All results below come from a machine-learned surrogate that estimates what the named method would give; none is a calculation or measurement. Some random noise has been added.

As for the H_i defect at the interface between YSi and SiGe(001) (remark: an idealized interface), the segregation energy per dopant atom with ML-estimated r²SCAN comes out at -1.3 eV.
When Ge at a site normally held by Si at the junction of ZrGe and Si(001) (remark: an idealized interface) is treated with ML-estimated r²SCAN, the segregation energy (final minus initial energy as the dopant leaves the semiconductor interior for the best interface site) is 0.0 eV.
In ML-estimated r²SCAN, the segregation energy per atom (most stable interface position minus a position inside the semiconductor) associated with a substitutional As atom located at the Si(001)/Ta2AlC boundary (remark: an idealized interface) is -0.5 eV.
For reference, the ML-estimated r²SCAN interfacial segregation energy for the K/SiGe(110) heterointerface hosting interstitial Au (remark: an idealized interface) is -2.8 eV.
Question: For the S-on-Si substitution at the SiGe(001) face beneath a layer of GdSi (remark: an idealized interface), what is the interface segregation energy in ML-estimated r²SCAN? Answer: -6.79 eV.
The ML-estimated r²SCAN value of the energy of segregation (dopant at the optimal interface site minus dopant in the semiconductor) for the C_Si substitutional defect at the Si(001) face beneath a layer of SiN0.52O1.22 (remark: an idealized interface; a learned potential made the glass) is -1.00 eV.
Evaluating the segregation energy (minimum dopant energy over interface sites minus its energy within the semiconductor) for an extra Zr atom between lattice sites sitting between the HfGe2 film and the Ge(001) surface (remark: an idealized interface) with ML-estimated r²SCAN gives -2.5 eV.
The value we adopt for the ML-estimated r²SCAN interfacial segregation energy of an interstitial Mo atom at the plane of contact between VSi2 (CrSi2 type) and Ge(110) (remark: an idealized interface) is -3.72 eV.
Note on one Zn atom in an interstitial position at the boundary between Si(001) and a film of Nb2O5 (remark: an idealized interface; a learned potential made the glass): interface segregation energy (referenced to the dopant inside the semiconductor, negative if the best interface site attracts it) with ML-estimated r²SCAN is about -0.93 eV.
Our ML-estimated r²SCAN estimate of the segregation energy per atom (most stable interface position minus a position inside the semiconductor) for interstitial Cr at the buried interface of La-covered Ge(111) (remark: an idealized interface) is -3.9 eV.
We consider substitutional S at the interface that Si(001) forms with Sc0.9Al0.1O1.5 (remark: an idealized interface; a learned potential made the glass), for which the ML-estimated r²SCAN segregation energy (dopant energy at the best interface site minus that inside the semiconductor) is -1.2 eV.
The value we adopt for the ML-estimated r²SCAN bulk-to-interface segregation energy of the Ni interstitial at the buried interface of Cu-covered Si(110) (remark: an idealized interface) is -1.42 eV.
Density functional theory with ML-estimated r²SCAN puts the segregation energy (dopant energy at the best interface site minus that inside the semiconductor) for one Nb atom in an interstitial position at the interface of SiGe(110) with an overlayer of TaB2 (remark: an idealized interface) at about -2.4 eV.
